Machine-learning estimates, not calculations

Compound & Method & Work of separation W$_{sep}$ [J/m2] \\
\hline
Sr$_{3}$As$_{4}$(110) on top of SrSnO$_{3}$(010) & ML-predicted r2SCAN+rVV10 & 1.53 \\
In$_{2}$Ge$_{2}$O$_{7}$(010) on top of CaIn$_{2}$P$_{2}$(0001) & ML-predicted r2SCAN+rVV10 & 1.71 \\